Machine-learning estimates, not calculations

We ran ML-r2SCAN+rVV10 on I4/mmm WSi2(001) on P43212 Y2Ge2O7(001) (remark: this method failed a lab check: work of separation) and found that its work of separation is 1.55 J m⁻².
We ran ML-r2SCAN+rVV10 on CsCl-type LiTl(110) on cubic Ba2MgWO6(110) (remark: this method failed a lab check: work of separation) and found that its work of separation is 1.07 J m⁻².
When hexagonal NbB2(11-20) on wurtzite-derived Zn2PN3(100) is calculated with ML-r2SCAN+rVV10 (remark: this method failed a lab check: work of separation), the work of separation is 1.59 J m⁻².
We ran ML-r2SCAN+rVV10 on P-3m1 MgBe2N2(10-11) on Pmc21 InGaN2(100) [wurtzite (11-20)] and found that its work of separation is 1.23 J m⁻².